Machine-learning estimates, not calculations

crystal, method, remark, work of separation W_sep [J/m^2]
film of Pm-3m ScPt(111) on P4/mbm Hf3Ge2(111), estimated r2SCAN+rVV10, -, 3.5
R-3c Ni3C(10-14) on R-3m CaCN2(01-12), estimated r2SCAN+rVV10, this method failed a lab check: work of separation, 1.29
Zr(0001) deposited on scheelite-type SrMoO4(112), estimated r2SCAN+rVV10, this method failed a lab check: a work of adhesion's change between two substrates, 2.46
P3121 AlPO4(10-10) on R-3m KErS2(10-14), estimated r2SCAN+rVV10, -, 0.56
film of Pm-3m SrHg(110) on C2/m Pt3Si(110), estimated r2SCAN+rVV10, -, 2.59
film of Fm-3m TaN(100) on Fm-3m TbAs(100), estimated r2SCAN+rVV10, -, 1.37
film of P6_3/mmc C(0001) on P6/mmm BaAg5(11-21), estimated r2SCAN+rVV10, -, 0.5
film of P6_3/mmc Pt2B(0001) on Pnma BaSi2O5(100), estimated r2SCAN+rVV10, this method failed a lab check: work of separation, 0.45
film of Cm ScAl3N4(010) [wurtzite (11-20)] on Pnma GdScO3(110), estimated r2SCAN+rVV10, -, 2.56
film of P-4m2 InGaSb2(001) [zincblende (100)] on Pnma YCuS2(100), estimated r2SCAN+rVV10, -, 0.47
I41/a CaZnF4(101) on Pnnm FeAs2(001), estimated r2SCAN+rVV10, -, 0.92
film of Fm-3m Ir(111) on P6_3/mmc Ta4AlC3(0001), estimated r2SCAN+rVV10, -, 6.25
film of Fm-3m LiF(100) on P6_3/mmc MgMoN2(10-12), estimated r2SCAN+rVV10, -, 0.64
film of Pm-3m HoTl(110) on P4_2/mnm CoF2(110), estimated r2SCAN+rVV10, this method failed a lab check: work of separation, 2.15
film of P4_12_12 Ti5Si4(101) on P2_13 RhSi(110), estimated r2SCAN+rVV10, -, 3.45
film of P6_3/mmc Ti2AlN(0001) on Im-3m Na(111), estimated r2SCAN+rVV10, -, 1.56
film of P-4m2 Ga2AsP(001) [zincblende (100)] on P-3m1 BaMg2As2(0001), estimated r2SCAN+rVV10, -, 1.11
film of P-3m1 PtTe2(0001) on P-42_1m BaSe3(101), estimated r2SCAN+rVV10, this method failed a lab check: work of separation, 0.39
Al(001) deposited on rock salt-type ZrC(110), estimated r2SCAN+rVV10, "this method has passed no lab check, and failed one on pairs that react", 4.06
film of Fd-3m ScNi2(111) on Fm-3m Rh(111), estimated r2SCAN+rVV10, -, 4.76
Fm-3m Cu(100) on P-6m2 MoP(10-11), estimated r2SCAN+rVV10, -, 3.3
film of Pm-3m YAg(110) on P2_1/m NbSe3(10-1), estimated r2SCAN+rVV10, -, 2.19
film of Fd-3m SrPd2(100) on I-42m Cu2HgGeS4(001), estimated r2SCAN+rVV10, this method failed a lab check: work of separation, 1.93
film of Pm-3m YPt3(110) on I4/mmm WSi2(110), estimated r2SCAN+rVV10, -, 4.6
P63/mmc Ti2GaC(10-10) on R-3m AgScO2(01-12), estimated r2SCAN+rVV10, this method failed a lab check: work of separation, 1.8
Ag(111) deposited on rock salt-type LiCl(001), estimated r2SCAN+rVV10, this method failed a lab check: a work of adhesion's change between two substrates, 0.37
Cmcm ZrGe2(010) on C2/m Ni3Sn4(001), estimated r2SCAN+rVV10, -, 2.26
film of Fd-3m ZrW2(110) on Pnnm RuSb2(110), estimated r2SCAN+rVV10, this method failed a lab check: work of separation, 3.56
film of I4/mmm Ca4Sb2O(001) on F-43m InSb(110), estimated r2SCAN+rVV10, -, 0.43
film of C2/m Ni3Sn4(001) on Pm-3m YPd3(110), estimated r2SCAN+rVV10, -, 2.83
film of Fm-3m Th(111) on F-43m CdSe(110), estimated r2SCAN+rVV10, this method failed a lab check: work of separation, 1.71
film of Pnma P2O5(100) on F-43m BN(110), estimated r2SCAN+rVV10, -, 0.55